formula	symmetry	case	functional	remark	result
AlNiSc4	Cm	-	ML-r2SCAN	-	ρ × λ (best axis) 18.5 ×10⁻¹⁶ Ω m²
NiOY3	Pm-3m	-	ML-r2SCAN	-	Debye temperature from the first moment of the phonon density of states 320 K
S4Sc2Zn	Fd-3m	-	ML-r2SCAN shifted to the HSE06 gap	-	direct absorption edge (α = 10 μm⁻¹) 3.39 eV
Tb2CuHf4O12	P-1	-	ML-r2SCAN	-	C44 72.3 GPa
Au11Y3	Immm	-	ML-r2SCAN	-	absorption cross section per unit volume of a small sphere in water from 700 to 1350 nm 4.65 μm²/μm³
Na3Se2Tl	C2/m	-	ML-r2SCAN	-	pressure derivative of the band gap 15 meV/GPa
AlOZr2	Cmcm	-	ML-r2SCAN	-	reflectance at a wavelength of 550 nm 53.7 %
AgAuBaSe4Te	C2	-	ML-r2SCAN+rVV10	-	frequency of the highest longitudinal optical (LO) mode at the Γ point 225 cm^-1
CrSi3	Fmmm	-	ML-r2SCAN	-	maximum ρλ over the transport axes 64 ×10⁻¹⁶ Ω m²
Co4Nb5ReTa	C2/c	-	ML-r2SCAN	-	C13 150 GPa
AgHf6Sb2	P-62m	-	ML-r2SCAN	-	largest intraband plasma frequency 5.05 eV
Ir4ZnZr	Pmmm	-	ML-r2SCAN	-	volume dependence of the magnetic moment, ∂ln m/∂ln V 5.33
Mg2SSe	P-3m1	-	ML-r2SCAN+rVV10	-	universal anisotropy index A^U 0.079
Al3Sc(111) in contact with KBr(110)	-	-	ML-r2SCAN+rVV10	this method failed a lab check	contact angle 139 °
BiCuO2	P21/m	Ce on Bi's site, in the growth that favours it most	ML-r2SCAN+rVV10 with HSE06 band edges	further charges may be stable	formation energy (charge +1, Fermi level at VBM) 0.32 eV
SrLa2Te4	Fd-3m	-	ML-r2SCAN+rVV10	-	high-frequency edge of the phonon DOS 170 cm^-1
GdFeO3-type BiO3Rh	-	-	ML-r2SCAN shifted to the HSE06 gap	-	direct absorption edge (α = 10 μm⁻¹) 2.24 eV
NPt2Sb2Y	P-3m1	-	ML-r2SCAN	-	unscreened plasma energy of the conduction electrons 4.27 eV
Br4F3Sb3Te	P3m1	-	ML-r2SCAN+SOC	-	CB spin splitting 19.2 meV
CuLa4LiO8	Cmmm	-	ML-r2SCAN	-	Fröhlich polaron coupling constant for holes 5.0
CaO3Si	C2/c	O-site F, in the growth that favours it most	ML-r2SCAN with HSE06 band edges	further charges may be stable	formation energy (charge -1, Fermi level at VBM) 6.82 eV
HgMg12O13	I4/m	-	ML-r2SCAN	-	theoretical density 4.71 g/cm3
Ca3ScInNi6TeO18	P42nm	-	ML-r2SCAN+U	-	largest local spin moment inside an integration sphere 1.58 Bohr magnetons
Cu2GeO5	P1	-	ML-r2SCAN	-	site magnetic moment (max.) 0.72 Bohr magnetons
Cu2ScTl	P2/m	-	ML-r2SCAN	-	absorptive part of the interband relative permittivity at 1 eV 31.0
K4GeO4	P21/c	-	ML-r2SCAN	-	non-SOC r2SCAN band gap 3.59 eV
Mn3Si5U2	P4/mnc	-	ML-r2SCAN	-	absorptive part of the interband relative permittivity at 0.5 eV 68
C10H9NaF3N3O3S	P-1	-	ML-r2SCAN+rVV10	-	conduction-band density-of-states effective mass 9.0 m_0
Al4AuGa3La2	P-4m2	-	ML-r2SCAN	-	DOS at EF 0.229 per eV per atom
Ca2GeTe3S	P21	at 300 K	ML-r2SCAN	-	Wigner coherence term as a percentage of total κL 26.2
As5Ti6	C2/m	-	ML-r2SCAN	-	absorptive part of the interband relative permittivity at 2 eV 16.3
Ca3Ce2P6Pu	P21/c	-	ML-HSE06	-	estimated min. direct gap 1.11 eV